Machine-learning estimates, not calculations

Task: estimate the ML-estimated r²SCAN+rVV10 result for I4/mmm Bi2O2Se(103) on Fm-3m Rb2Se(110).
Answer: work per unit area to separate the interface into two free surfaces 0.6 J m-2

Task: estimate the ML-estimated r²SCAN+rVV10 result for the tetragonal Zr2Si(101)/orthorhombic IrSi(101) interface.
Answer: work per unit area to separate the interface into two free surfaces 3.7 J m-2